Estimates for ideal, clean interfaces

{"compound": "MgAu(100) with an Ir(111) overlayer", "method": "estimated r2SCAN+rVV10", "work of separation W_sep [J/m^2]": 3.6}
{"compound": "ErMg(100) with a V3Sn(100) overlayer", "method": "estimated r2SCAN+rVV10", "work of separation W_sep [J/m^2]": 2.85}
{"compound": "Be(0001) with a TaMoN(001) overlayer", "method": "estimated r2SCAN+rVV10", "work of separation W_sep [J/m^2]": 1.72}
{"compound": "P-4m2 CdZnTe2(100) [zincblende (110)] on P-4m2 HgCdTe2(112) [zincblende (110)]", "method": "estimated r2SCAN+rVV10", "work of separation W_sep [J/m^2]": 0.76}
{"compound": "P63/mmc Sr(0001) on Fm-3m Co(100)", "method": "estimated r2SCAN+rVV10", "work of separation W_sep [J/m^2]": 2.2}
{"compound": "Ba2PbO4(001) with an Au(100) overlayer", "method": "estimated r2SCAN+rVV10", "remark": "this method failed a lab check: work of separation", "work of separation W_sep [J/m^2]": 0.89}
{"compound": "hexagonal GaN(11-20) with a ScAl3C3(0001) overlayer", "method": "estimated r2SCAN+rVV10", "work of separation W_sep [J/m^2]": 2.09}
{"compound": "Ir(110) with a Hf2Si(001) overlayer", "method": "estimated r2SCAN+rVV10", "work of separation W_sep [J/m^2]": 6.02}